Provenance: each value below was estimated by a machine-learned model emulating the named method, and none was calculated or measured. Some random noise has been added.

Estimated neutral-pair binding energy (positive when the pair is more stable than its separate neutral parts) for substitutional Br on the Ge site directly beside the Al_i defect in germanium (surrogate HSE06): 3.15 eV.
We consider Cr(110) deposited over N at an areal density of 8.2 nm^-2 on TiSi-ended Mn5Si3-type Ti5Si3(10-11) (remark: not checked against measurements), for which the surrogate r2SCAN relaxed work of separation (cost per unit area of detaching the film, with the impurity on the more favourable face) is 3.4 J/m2.
Here the binding energy for one Au atom in an interstitial position and interstitial H in adjacent positions in the α-Al2O3 lattice (remark: all defects neutral) is given by surrogate HSE06 as about 3.42 eV.
For the interface between Nb(110) and SnO2(100) (rutile structure) containing 0.42 ML of P (remark: not checked against measurements), surrogate r2SCAN gives the work of adhesion (energy per area to part the interface into relaxed surfaces, leaving the impurity where the energy is lower) as 1.7 J/m².
The surrogate HSE06 value of the pairwise binding energy for substitutional Pt on the Si site and a single Pt interstitial on neighbouring sites in SiGe, ordered as zinc blende (the real alloy is random) (remark: all defects neutral) is about 1.3 eV.
If you need the total binding energy (energy released on assembling the neutral cluster from isolated neutral defects) for a vacancy with three N and one Zn on neighbouring lattice sites in germanium, surrogate HSE06 gives about 5.7 eV.
Next is Ru occupying one Si site immediately neighbouring Re substituting for Ge in SiGe (F-43m), where surrogate HSE06 puts the neutral-pair binding energy at 0.84 eV.
The pair binding energy (neutral charge states, negative if unbound) that surrogate HSE06 assigns to an extra W atom between lattice sites and the Au_Si substitutional defect on neighbouring sites in silicon is 1.9 eV.
For the Sn(100)/Co-ended FeSi-type CoSi(111) interface with an amount of B equivalent to 0.64 ML (remark: this method has passed no lab check, and failed one on pairs that react), the separation energy per unit area (after relaxation, impurity kept on the side that minimizes the energy) at the surrogate r2SCAN+rVV10 level of theory is 1.4 J/m2.
For reference, the surrogate r2SCAN+rVV10 relaxed work of separation (impurity left on the energetically preferred surface) for Sb(0001) on Ta2C(01-11) (anti-CdI2 structure) with an amount of P equivalent to 1.25 ML trapped beneath the film (remark: this method has passed no lab check, and failed one on pairs that react) is 0.5 J/m2.
Q: What is the surrogate r2SCAN segregation energy (energy change on moving the dopant from inside the semiconductor to its most stable interface site) for an interstitial Na atom at the boundary between Ge(111) and a film of Ta5Sb4 (remark: an idealized interface)? A: -1.9 eV.
For reference, the surrogate HSE06 defect-defect binding energy for ZnSe (F-43m) with substitutional As on the Zn site sitting right next to the Au_Zn substitutional defect (remark: all defects neutral) is 2.4 eV.
System: a film of Re(0001) on PdSi(011) (MnP structure) with Al at 0.38 monolayer coverage at the interface (remark: this method has passed no lab check, and failed one on pairs that react); functional: surrogate r2SCAN+rVV10; work of separation after relaxation: about 3.63 J/m2.
